Estimates for ideal, clean interfaces

ML-predicted r²SCAN+rVV10 predicts that orthorhombic copper germanide (100) grown on rhombohedral thallium antimony telluride (0001) (remark: this method failed a lab check: work of separation) has an interfacial work of separation of 0.62 J/m^2.

ML-predicted r²SCAN+rVV10 predicts that hexagonal zinc(0001) grown on tetragonal tin(101) has an interfacial work of separation of 0.94 J/m^2.

ML-predicted r²SCAN+rVV10 gives P63/mmc CuS(0001) on Ccce AuSn4(010) an interfacial work of separation of 0.87 J/m^2.

ML-predicted r²SCAN+rVV10 predicts that hexagonal Pt₂Ge(11-21) grown on orthorhombic Ru₅Si₃(100) has an interfacial work of separation of 3.88 J/m^2.

ML-predicted r²SCAN+rVV10 gives orthorhombic Pd₇Se₄(010) grown on tetragonal CuMnAs(001) an interfacial work of separation of 2.66 J/m^2.

ML-predicted r²SCAN+rVV10 gives R-3m NaErS2(0001) on I4/mmm SrO2(001) an interfacial work of separation of 0.4 J/m^2.

ML-predicted r²SCAN+rVV10 gives B1 neodymium antimonide (100) grown on orthorhombic silver metasilicate (001) (remark: this method failed a lab check: work of separation) an interfacial work of separation of 1.97 J/m^2.

ML-predicted r²SCAN+rVV10 gives orthorhombic dinickel silicide (100) grown on hexagonal beryllium(10-11) an interfacial work of separation of 3.81 J/m^2.

ML-predicted r²SCAN+rVV10 predicts that Fm-3m PaAs(100) on I4/mmm Ba2ZnN2(101) (remark: this method failed a lab check: work of separation) has an interfacial work of separation of 1.16 J/m^2.

ML-predicted r²SCAN+rVV10 gives GdFeO3-type SRO(010) grown on hexagonal LaCu₂(10-11) an interfacial work of separation of 3.88 J/m^2.

ML-predicted r²SCAN+rVV10 predicts that cubic ceria(110) grown on rhombohedral TiNb₃O₆(10-11) has an interfacial work of separation of 2.16 J/m^2.

ML-predicted r²SCAN+rVV10 predicts that C54 RuAl₂(111) grown on bixbyite-type praseodymium(III) oxide (110) has an interfacial work of separation of 1.74 J/m^2.

ML-predicted r²SCAN+rVV10 gives MAX-phase V₂GaC(0001) grown on hexagonal hafnium(0001) an interfacial work of separation of 4.82 J/m^2.

ML-predicted r²SCAN+rVV10 predicts that I41/amd WB(112) on P63/mmc C(0001) has an interfacial work of separation of 0.47 J/m^2.

ML-predicted r²SCAN+rVV10 gives 3C-Ag(100) grown on tetragonal niobium arsenide (001) an interfacial work of separation of 2.74 J/m^2.

ML-predicted r²SCAN+rVV10 predicts that cubic lanthanum monoselenide (100) grown on orthorhombic SrCaSn(001) (remark: this method failed a lab check: work of separation) has an interfacial work of separation of 0.82 J/m^2.

ML-predicted r²SCAN+rVV10 predicts that Im-3m Ir3Ge7(100) on I4/mcm KN3(001) (remark: this method failed a lab check: work of separation) has an interfacial work of separation of 0.71 J/m^2.

ML-predicted r²SCAN+rVV10 predicts that P6/mmm MgB2(10-10) on F-43m NdPdBi(110) (remark: this method failed a lab check: work of separation) has an interfacial work of separation of 2.51 J/m^2.

ML-predicted r²SCAN+rVV10 predicts that orthorhombic silicon disulfide (100) grown on orthorhombic gadolinium scandate (110) has an interfacial work of separation of 0.38 J/m^2.

ML-predicted r²SCAN+rVV10 gives titanium(0001) on an Al-ended titanium aluminum carbide 312 (0001) substrate (remark: this method has passed no lab check, and failed one on pairs that react) an interfacial work of separation of 3.73 J/m^2.

ML-predicted r²SCAN+rVV10 predicts that orthorhombic chrome carbide (001) grown on hexagonal molybdenum mononitride (10-10) has an interfacial work of separation of 5.44 J/m^2.

ML-predicted r²SCAN+rVV10 gives hexagonal LaZn₅(0001) grown on cubic indium antimonide (111)A (remark: this method failed a lab check: work of separation) an interfacial work of separation of 1.43 J/m^2.

ML-predicted r²SCAN+rVV10 gives titanium disilicide (001) (Cmcm) grown on m-LaVO₄(010) (remark: this method failed a lab check: work of separation) an interfacial work of separation of 1.07 J/m^2.

ML-predicted r²SCAN+rVV10 gives cubic trimolybdenum silicide (100) grown on tetragonal dicobalt boride (110) an interfacial work of separation of 5.14 J/m^2.

ML-predicted r²SCAN+rVV10 predicts that cubic Laves phase LuIr₂(100) grown on hexagonal hafnium(0001) has an interfacial work of separation of 4.76 J/m^2.

ML-predicted r²SCAN+rVV10 gives Ia-3 Y2O3(110) on Pm-3m Sr3BiN(110) an interfacial work of separation of 1.04 J/m^2.

ML-predicted r²SCAN+rVV10 gives cubic zinc sulfide (110) grown on tetragonal HgCdTe₂(100) [zincblende (110)] an interfacial work of separation of 0.28 J/m^2.

ML-predicted r²SCAN+rVV10 predicts that cubic AuZn(111) grown on body-centered cubic tungsten(110) has an interfacial work of separation of 3.53 J/m^2.

ML-predicted r²SCAN+rVV10 predicts that hexagonal thulium(0001) grown on rhombohedral RbPrSe₂(10-14) (remark: this method failed a lab check: work of separation) has an interfacial work of separation of 1.16 J/m^2.

ML-predicted r²SCAN+rVV10 predicts that orthorhombic niobium monoboride (001) grown on cubic zinc telluride (110) (remark: this method failed a lab check: work of separation) has an interfacial work of separation of 1.5 J/m^2.

ML-predicted r²SCAN+rVV10 predicts that Fm-3m TaN(100) on Pm-3m SrMg(111) has an interfacial work of separation of 1.82 J/m^2.

ML-predicted r²SCAN+rVV10 predicts that rhombohedral RbSmO₂(0001) grown on hexagonal indium nitride (11-20) has an interfacial work of separation of 0.53 J/m^2.